Machine-learning estimates, not calculations

Q: What does ML-estimated r2SCAN give for Al migration by the interstitial mechanism in Ga2O3 [C2/m] (β-phase, charge +1)?
A: The migration enthalpy is 1.16 eV.

Task: estimate the ML-estimated r2SCAN result for the O_N–V_N complex in the 0 charge state in AlN (wurtzite).
Answer: activation energy for migration 4.9 eV

Q: What does estimated r2SCAN give for the 0 state of Zr_Zn + V_Zn complex in ZnTe [F-43m] (zinc-blende)?
A: The energy barrier for diffusion (excluding formation) is 1.48 eV.

Task: estimate the ML-estimated HSE06 result for Sc_int, q = +1 in CdTe [F-43m] (zinc-blende).
Answer: energy barrier for diffusion (excluding formation) 0.92 eV

Task: estimate the estimated r2SCAN result for the +3 state of Al_int in ZrO2 [P42/nmc] (tetragonal).
Answer: kinetic barrier to long-range diffusion 1.92 eV

Task: estimate the ML-estimated r2SCAN result for the +1 state of Mn_Ga with a neighbouring V_Ga in zinc-blende GaP.
Answer: activation energy for migration 2.36 eV

Q: What does ML-r2SCAN give for N-site Ge with an adjacent N vacancy in TaN (WC-type)?
A: The long-range migration barrier is 5.17 eV.

Task: estimate the surrogate r2SCAN result for Ge migration by the interstitial mechanism in CaF2 [Fm-3m] (fluorite-type, charge +4).
Answer: migration energy 2.42 eV

Task: estimate the ML-HSE06 result for Al atom at an interstitial site, q = +3 in ZnS (zinc-blende).
Answer: migration enthalpy 1.55 eV

Task: estimate the surrogate r2SCAN result for interstitially diffusing Hf carrying total charge +4 in Si3N4 [P63/m] (β-phase).
Answer: migration barrier 0.71 eV

Q: What does ML-estimated r2SCAN give for I_O–V_O pair [+1] in ZrSiO4 (zircon-type)?
A: The migration barrier is 4.17 eV.

Task: estimate the estimated HSE06 result for interstitial Mo in charge state 0 in bulk 2H-WS2.
Answer: energy barrier for diffusion (excluding formation) 1.43 eV

Q: What does ML-predicted r2SCAN give for carbon migration by the interstitial mechanism in Al2O3 [C2/m] (θ-phase, charge +2)?
A: The energy barrier for diffusion (excluding formation) is 1.2 eV.

Task: estimate the ML-predicted r2SCAN result for the +2 state of Au interstitial in TiO2 [P42/mnm] (rutile).
Answer: migration barrier 0.7 eV

Q: What does ML-estimated r2SCAN give for O_Au bound to a nearest-neighbour Au vacancy in Au (fcc)?
A: The migration enthalpy is 0.31 eV.

Q: What does surrogate HSE06 give for Mn(Y) diffusing via V(Y) with charge +1 in YOF (rhombohedral)?
A: The migration barrier is 3.33 eV.

Task: estimate the surrogate r2SCAN result for Sr(i) in the +2 charge state in bulk hexagonal BN.
Answer: migration barrier 0.5 eV

Q: What does ML-predicted r2SCAN give for migration of interstitial Ti in Cu2O [Pn-3m] (cuprite, charge +3)?
A: The migration barrier is 0.83 eV.

Task: estimate the ML-estimated HSE06 result for the Sr_C-V_C pair in the 0 charge state in SiC [P63mc] (4H).
Answer: migration enthalpy 4.67 eV

Q: What does surrogate r2SCAN give for Mn in interstitial configuration in charge state +4 in rutile GeO2?
A: The migration barrier is 1.47 eV.

Task: estimate the ML-predicted r2SCAN result for Cl_i in the -1 charge state in bulk 2H-MoS2.
Answer: long-range migration barrier 0.94 eV

Q: What does ML-r2SCAN give for Ga on interstitial sites carrying total charge +1 in ZnO (wurtzite)?
A: The diffusion barrier is 0.81 eV.

Task: estimate the ML-predicted r2SCAN result for the +2 state of Pd_i in α-quartz SiO2.
Answer: migration energy 0.51 eV

Task: estimate the ML-estimated HSE06 result for migration of interstitial Sn in LiTaO3 [R3c] (rhombohedral, charge +2).
Answer: migration barrier 1.73 eV